{"compound": "rhombohedral SmOF", "system": "sulfur on the fluorine site, under the most favorable growth conditions for the defect", "method": "ML-r2SCAN with HSE06 band edges", "remark": "further charges may be stable", "E_form (EF at midgap) [eV]": 2.35}
{"compound": "orthorhombic MgB2C2", "space_group": "No. 64", "system": "silicon on the carbon site, under the most favorable growth conditions for the defect", "method": "ML-r2SCAN with HSE06 band edges", "remark": "further charges may be stable", "E_form (EF at midgap) [eV]": 3.40}
{"compound": "Na2ZnSnTeSe3", "space_group": "Cm", "system": "Te vacancy, in the growth that favours it most", "method": "ML-r2SCAN+rVV10 with HSE06 band edges", "remark": "further charges may be stable", "E_form (EF at midgap) [eV]": 1.19}
{"compound": "periclase (MgO)", "system": "platinum on the magnesium site, under the most favorable growth conditions for the defect", "method": "ML-r2SCAN with HSE06 band edges", "remark": "further charges may be stable", "E_form (EF at midgap) [eV]": 2.49}
{"compound": "Ca2CdO3", "space_group": "P-3m1", "system": "interstitial Zn", "method": "an ML model of the study of a defect (r2SCAN, against HSE06's band edges)", "remark": "further charges may be stable", "defect formation energy (DFE) with EF at the center of the band gap, under defect-favoring growth conditions [eV]": 2.08}
{"compound": "trigonal Na3PrP2", "space_group": "No. 164", "system": "sodium antisite on the praseodymium site, under the most favorable growth conditions for the defect", "method": "ML-r2SCAN with HSE06 band edges", "remark": "further charges may be stable", "E_form (EF at midgap) [eV]": 0.96}
{"compound": "orthorhombic ordered ZnTe0.8S0.2", "space_group": "No. 44", "system": "gallium on the zinc site, under the most favorable growth conditions for the defect", "method": "ML-r2SCAN+rVV10 with HSE06 band edges", "remark": "further charges may be stable", "E_form (EF at midgap) [eV]": 0.49}
{"compound": "monoclinic Sr2GeO4", "space_group": "No. 14", "system": "phosphorus on the germanium site, under the most favorable growth conditions for the defect", "method": "ML-r2SCAN with HSE06 band edges", "remark": "further charges may be stable", "E_form (EF at midgap) [eV]": -0.83}
{"compound": "Ca3Ge8P14", "space_group": "P21/c", "system": "C on P's site, in the growth that favours it most", "method": "ML-r2SCAN with HSE06 band edges", "remark": "further charges may be stable", "E_form (EF at midgap) [eV]": 1.83}
{"compound": "monoclinic K2Li2ThSe4", "space_group": "No. 12", "system": "cobalt in an interstitial position, under the most favorable growth conditions for the defect", "method": "ML-r2SCAN+rVV10 with HSE06 band edges", "remark": "further charges may be stable", "E_form (EF at midgap) [eV]": 1.54}
{"compound": "tetragonal ordered Mg0.5Cd0.5GeAs2", "space_group": "No. 82", "system": "erbium on the cadmium site, under the most favorable growth conditions for the defect", "method": "ML-r2SCAN+rVV10 with HSE06 band edges", "remark": "further charges may be stable", "E_form (EF at midgap) [eV]": 1.76}
{"compound": "orthorhombic Y2TiO5", "space_group": "No. 62", "system": "hydrogen in an interstitial position", "method": "an ML model of the study of a defect (r2SCAN, against HSE06's band edges)", "remark": "further charges may be stable", "defect formation energy (DFE) with EF at the center of the band gap, under defect-favoring growth conditions [eV]": 0.64}
{"compound": "monoclinic ordered Ga0.125Al0.875N", "space_group": "No. 8", "system": "oxygen on the nitrogen site, under the most favorable growth conditions for the defect", "method": "ML-r2SCAN with HSE06 band edges", "remark": "further charges may be stable", "E_form (EF at midgap) [eV]": 0.61}
{"compound": "rhombohedral Lu3ScO6", "space_group": "No. 148", "system": "lutetium vacancy, under the most favorable growth conditions for the defect", "method": "ML-r2SCAN with HSE06 band edges", "remark": "further charges may be stable", "E_form (EF at midgap) [eV]": 1.78}
{"compound": "trigonal ordered Mg0.2Zn0.8O", "space_group": "No. 156", "system": "ruthenium on the zinc site, under the most favorable growth conditions for the defect", "method": "ML-r2SCAN with HSE06 band edges", "remark": "further charges may be stable", "E_form (EF at midgap) [eV]": 1.27}
{"compound": "monoclinic Cu2P7", "space_group": "No. 12", "system": "nitrogen on the phosphorus site", "method": "an ML model of the study of a defect (r2SCAN, against HSE06's band edges)", "remark": "further charges may be stable", "defect formation energy (DFE) with EF at the center of the band gap, under defect-favoring growth conditions [eV]": 1.58}
{"compound": "MoO3", "space_group": "P2/c", "system": "interstitial Rb, in the growth that favours it most", "method": "ML-r2SCAN with HSE06 band edges", "remark": "further charges may be stable", "E_form (EF at midgap) [eV]": 1.62}
{"compound": "cubic GeOS", "space_group": "No. 198", "system": "oxygen self-interstitial, under the most favorable growth conditions for the defect", "method": "ML-r2SCAN with HSE06 band edges", "remark": "further charges may be stable", "E_form (EF at midgap) [eV]": 2.02}
{"compound": "InSiSe3", "space_group": "P-31m", "system": "N on Se's site, in the growth that favours it most", "method": "ML-r2SCAN+rVV10 with HSE06 band edges", "remark": "further charges may be stable", "E_form (EF at midgap) [eV]": 3.08}
{"compound": "Be3CdTe4", "space_group": "P-43m", "system": "Te vacancy, in the growth that favours it most", "method": "ML-r2SCAN+rVV10 with HSE06 band edges", "remark": "further charges may be stable", "E_form (EF at midgap) [eV]": 2.27}
{"compound": "monoclinic LaWN3", "space_group": "No. 15", "system": "strontium on the lanthanum site", "method": "an ML model of the study of a defect (r2SCAN, against HSE06's band edges)", "remark": "further charges may be stable", "defect formation energy (DFE) with EF at the center of the band gap, under defect-favoring growth conditions [eV]": 1.13}
{"compound": "SrInAlS4", "space_group": "P4/nbm", "system": "Al vacancy, in the growth that favours it most", "method": "ML-r2SCAN with HSE06 band edges", "remark": "further charges may be stable", "E_form (EF at midgap) [eV]": 2.44}
{"compound": "CaZn4O5", "space_group": "I-4m2", "system": "interstitial Ca, in the growth that favours it most", "method": "ML-r2SCAN with HSE06 band edges", "remark": "further charges may be stable", "E_form (EF at midgap) [eV]": 1.03}
{"compound": "monoclinic Ca3Ge2P4", "space_group": "No. 14", "system": "silicon on the phosphorus site, under the most favorable growth conditions for the defect", "method": "ML-r2SCAN with HSE06 band edges", "remark": "further charges may be stable", "E_form (EF at midgap) [eV]": 1.51}
{"compound": "Ag2InGaTe4", "space_group": "I-4", "system": "Zn on In's site, in the growth that favours it most", "method": "ML-r2SCAN+rVV10 with HSE06 band edges", "remark": "further charges may be stable", "E_form (EF at midgap) [eV]": 0.04}
{"compound": "tetragonal ordered Mg0.5Cd0.5SiP2", "space_group": "No. 82", "system": "vanadium on the magnesium site, under the most favorable growth conditions for the defect", "method": "ML-r2SCAN with HSE06 band edges", "remark": "further charges may be stable", "E_form (EF at midgap) [eV]": 1.14}
{"compound": "tetragonal TiSn2O4", "space_group": "No. 135", "system": "fluorine on the oxygen site, under the most favorable growth conditions for the defect", "method": "ML-r2SCAN with HSE06 band edges", "remark": "further charges may be stable", "E_form (EF at midgap) [eV]": 0.21}
{"compound": "orthorhombic RbGaO2", "space_group": "No. 61", "system": "magnesium on the gallium site", "method": "an ML model of the study of a defect (r2SCAN, against HSE06's band edges, with one trapped carrier's self-interaction removed)", "remark": "further charges may be stable", "defect formation energy (DFE) with EF at the center of the band gap, under defect-favoring growth conditions [eV]": 0.29}
{"compound": "rhombohedral Rb4La3CeO8", "space_group": "No. 166", "system": "cerium self-interstitial, under the most favorable growth conditions for the defect", "method": "ML-r2SCAN with HSE06 band edges", "remark": "further charges may be stable", "E_form (EF at midgap) [eV]": 3.37}
{"compound": "triclinic MgGe2O5", "space_group": "No. 2", "system": "selenium on the oxygen site, under the most favorable growth conditions for the defect", "method": "ML-r2SCAN with HSE06 band edges", "remark": "further charges may be stable", "E_form (EF at midgap) [eV]": 2.56}
{"compound": "ScTaO4", "space_group": "Pnc2", "system": "interstitial N, in the growth that favours it most", "method": "ML-r2SCAN with HSE06 band edges", "remark": "further charges may be stable", "E_form (EF at midgap) [eV]": 5.38}
{"compound": "trigonal K14Cd2O9", "space_group": "No. 147", "system": "fluorine on the oxygen site, under the most favorable growth conditions for the defect", "method": "ML-r2SCAN with HSE06 band edges", "remark": "further charges may be stable", "E_form (EF at midgap) [eV]": -0.02}